Compound, Symmetry, System, Functional, IP [eV]
Gd2O2(SO4), C2/c, "(001) surface, from the bulk band edges", ML-r2SCAN, 6.00
Ba2La2CoW2O12, R-3, "(01-15) surface, from the bulk band edges", ML-r2SCAN+U, 5.74
Na3NiTe3, No. 14, "(010) surface, from the bulk band edges", ML-r2SCAN+rVV10, 4.21
BeCd3Po4, No. 215, "(100) surface, from the bulk band edges", ML-HSE06, 4.96
Cs2MgCl6, No. 139, "(101) surface, from the bulk band edges", ML-HSE06, 7.61
Ag2FeSiSe4, Pmn21, "(120) surface, from the bulk band edges", ML-HSE06, 5.98
Cd2MnO4, Pbam, "(201) surface, from the bulk band edges", ML-HSE06, 6.45
CrGeMoO6, No. 113, "(103) surface, from the bulk band edges", ML-r2SCAN+U, 6.75